Learned estimates of DFT results for materials that may not exist (not calculations).

an ML model of a learned potential run on amorphous Si–Sb–Te–Se–S (19 at.% Si, 11 at.% Sb, 53 at.% Te, 4 at.% Se and 13 at.% S) finished: density (d) = 4.4 g/cm³